formula & method & remark & result \\
\hline
CaF$_{2}$(110)/InSe(0001) [P6$_{3}$/mmc] heterojunction & ML-r2SCAN+rVV10 with HSE06 band edges & - & band offset VBM(CaF$_{2}$) − VBM(InSe) -3.18 eV \\
Zr$_{3}$GeO$_{8}$(001)/LiAlSi(100) heterojunction & ML-r2SCAN+rVV10 with HSE06 band edges & - & band offset VBM(Zr$_{3}$GeO$_{8}$) − VBM(LiAlSi) -4.54 eV \\
PbF$_{4}$(001)/RbF(100) heterojunction, fit 2 & ML-r2SCAN+rVV10 with HSE06 band edges & - & band offset VBM(PbF$_{4}$) − VBM(RbF) -2.82 eV \\
ZnSe(110)/Ba$_{2}$NF(0001) heterojunction & ML-r2SCAN+rVV10 with HSE06 band edges & - & band offset VBM(ZnSe) − VBM(Ba$_{2}$NF) -1.61 eV \\
CuCrO$_{2}$(1$\bar{1}$02)/RuSi(100) heterojunction, fit 2 & ML-r2SCAN+rVV10 with HSE06 band edges & - & band offset VBM(CuCrO$_{2}$) − VBM(RuSi) -1.30 eV \\
Pb$_{2}$ZrTiO$_{6}$(110) [perovskite (100)]/Cu$_{2}$ZnSnS$_{4}$(100) heterojunction & ML-r2SCAN+rVV10 with HSE06 band edges & - & band offset VBM(Pb$_{2}$ZrTiO$_{6}$) − VBM(Cu$_{2}$ZnSnS$_{4}$) 0.31 eV \\
NaYS$_{2}$(0001)/HgZnTe$_{2}$(112) [P$\bar{4}$m2] [zincblende (110)] heterojunction & ML-r2SCAN+rVV10 with HSE06 band edges & - & band offset VBM(NaYS$_{2}$) − VBM(HgZnTe$_{2}$) 0.13 eV \\
C2/c NdNbO4(010) on P63/mmc MoTe2(0001) & ML-r2SCAN+rVV10 with HSE06 band edges & 4f levels left out & band offset VBM(NdNbO$_{4}$) − VBM(MoTe$_{2}$) -2.88 eV \\
Fm-3m SnF3(100) on P3121 Te(10-10) & ML-r2SCAN+rVV10 with HSE06 band edges & - & band offset VBM(SnF$_{3}$) − VBM(Te) -2.93 eV \\
Y$_{2}$O$_{3}$(110)/ZnSnP$_{2}$(101) heterojunction & ML-r2SCAN+rVV10 with HSE06 band edges & - & band offset VBM(Y$_{2}$O$_{3}$) − VBM(ZnSnP$_{2}$) -2.50 eV \\
C2/m Al2O3(100) on P-3m1 Nd2O2Se(01-11) & ML-r2SCAN+rVV10 with HSE06 band edges & 4f levels left out & band offset VBM(Al$_{2}$O$_{3}$) − VBM(Nd$_{2}$O$_{2}$Se) -2.36 eV \\
SrCaSn(001)/AlInP$_{2}$(100) [zincblende (110)] heterojunction & ML-r2SCAN+rVV10 with HSE06 band edges & - & band offset VBM(SrCaSn) − VBM(AlInP$_{2}$) 1.15 eV \\